Machine-learning estimates, not calculations

Within ML-predicted r2SCAN+rVV10, cementite-type Cr3C(011) on a hexagonal Nb4AlC3(0001) substrate is found to have a work of interfacial separation of 5 J/m².
P-62m TaN(10-11) on Pm-3m TbMg(110) was studied in ML-predicted r2SCAN+rVV10, where its work of interfacial separation equals 2.7 J/m².
tetragonal TlInSe2(100) on a fergusonite PrNbO4(22-1) substrate was studied in ML-predicted r2SCAN+rVV10, where its work of interfacial separation equals 0.6 J/m².
Within ML-predicted r2SCAN+rVV10, tetragonal TaO2(100) on an orthorhombic Co2Si(101) substrate is found to have a work of interfacial separation of 2.1 J/m².
Pna21 ZnCl2(110) on Pnma TcP3(100) was studied in ML-predicted r2SCAN+rVV10, where its work of interfacial separation equals 0.7 J/m².
Within ML-predicted r2SCAN+rVV10, Pm-3m YMg(111) on P-6m2 LiPd(10-11) is found to have a work of interfacial separation of 2.2 J/m².
Within ML-predicted r2SCAN+rVV10, cubic Ir(111) on an orthorhombic FeP2(010) substrate (remark: this method failed a lab check: work of separation) is found to have a work of interfacial separation of 4.3 J/m².
tetragonal MnAl(001) on a cubic Sc3InN(111) substrate was studied in ML-predicted r2SCAN+rVV10, where its work of interfacial separation equals 2.9 J/m².
bcc Na(110) on a cubic ScSe(100) substrate was studied in ML-predicted r2SCAN+rVV10, where its work of interfacial separation equals 0.5 J/m².
Within ML-predicted r2SCAN+rVV10, bcc Na(110) on an orthorhombic Ca3SiO(100) substrate (remark: this method failed a lab check: work of separation) is found to have a work of interfacial separation of 0.5 J/m².
A15 Nb3Au(110) on a trigonal SiO2(10-10) substrate was studied in ML-predicted r2SCAN+rVV10 (remark: this method failed a lab check: work of separation), where its work of interfacial separation equals 3.5 J/m².
Pm-3m Na3OCl(100) on Pca21 PtGeSe(100) was studied in ML-predicted r2SCAN+rVV10, where its work of interfacial separation equals 1.5 J/m².
Within ML-predicted r2SCAN+rVV10, hexagonal MgB2(10-10) on a CaFe2O4-type SrY2O4(001) substrate (remark: this method failed a lab check: work of separation) is found to have a work of interfacial separation of 2 J/m².
bcc Ta(100) on a tetragonal KAlF4(001) substrate was studied in ML-predicted r2SCAN+rVV10 (remark: this method failed a lab check: work of separation), where its work of interfacial separation equals 0.2 J/m².
ilmenite-type CaSnO3(0001) on a rhombohedral ZnSnF6(01-12) substrate was studied in ML-predicted r2SCAN+rVV10, where its work of interfacial separation equals 0.7 J/m².
Within ML-predicted r2SCAN+rVV10, Mg(0001) on MoSi2(101) (molybdenum disilicide structure) (remark: this method has passed no lab check, and failed one on pairs that react) is found to have a work of separation (WoS) of 2.1 J/m².
tetragonal Zr2Ni(101) on a cubic Fe(110) substrate was studied in ML-predicted r2SCAN+rVV10, where its work of interfacial separation equals 3.9 J/m².
Within ML-predicted r2SCAN+rVV10, tetragonal TiAlN2(110) [rock salt (100)] on a cubic AlAs(110) substrate (remark: this method failed a lab check: work of separation) is found to have a work of interfacial separation of 0.8 J/m².
Within ML-predicted r2SCAN+rVV10, orthorhombic Si2N2O(100) on a tetragonal ZnF2(101) substrate is found to have a work of interfacial separation of 2.7 J/m².
γ′-Cu3Al(100) on a cubic CoGa(110) substrate was studied in ML-predicted r2SCAN+rVV10, where its work of interfacial separation equals 3.4 J/m².
Within ML-predicted r2SCAN+rVV10, fcc Th(100) on an orthorhombic BiVO4(010) substrate (remark: this method failed a lab check: work of separation) is found to have a work of interfacial separation of 2.9 J/m².
Within ML-predicted r2SCAN+rVV10, rutile RuO2(101) on a hexagonal ZrNi3(0001) substrate is found to have a work of interfacial separation of 3.5 J/m².
Im-3m Fe(100) on P4/nmm BiOF(001) was studied in ML-predicted r2SCAN+rVV10 (remark: this method failed a lab check: work of separation), where its work of interfacial separation equals 0.9 J/m².
cubic BaS(100) on a tetragonal SrO2(001) substrate was studied in ML-predicted r2SCAN+rVV10, where its work of interfacial separation equals 0.5 J/m².
tetragonal YSi2(101) on a wurtz-stannite Cu2ZnSiS4(110) substrate was studied in ML-predicted r2SCAN+rVV10 (remark: this method failed a lab check: work of separation), where its work of interfacial separation equals 1.1 J/m².
Within ML-predicted r2SCAN+rVV10, Bi(0001) on WSi2(001) (molybdenum disilicide structure) (remark: this method has passed no lab check, and failed one on pairs that react) is found to have a work of separation (WoS) of 1 J/m².
Within ML-predicted r2SCAN+rVV10, orthorhombic Mo2C(101) on a cubic DyH2(111) substrate is found to have a work of interfacial separation of 2.8 J/m².
cubic GaP(110) on an orthorhombic perovskite NaMgF3(001) substrate was studied in ML-predicted r2SCAN+rVV10, where its work of interfacial separation equals 0.8 J/m².
Within ML-predicted r2SCAN+rVV10, tetragonal Zr2Ni(110) on a hexagonal ScB2(10-11) substrate is found to have a work of interfacial separation of 3.6 J/m².
Within ML-predicted r2SCAN+rVV10, Fd-3m HfMo2(110) on Pnnm Zr2Se(100) is found to have a work of interfacial separation of 2.7 J/m².
tetragonal HfH2(101) on a cubic YMg(100) substrate was studied in ML-predicted r2SCAN+rVV10, where its work of interfacial separation equals 2 J/m².
Within ML-predicted r2SCAN+rVV10, the CoAl(110)/AlF3(11−20) (rhombohedral trifluoride type) interface (remark: this method failed a lab check: a work of adhesion's change between two substrates) is found to have a work of separation (WoS) of 0.5 J/m².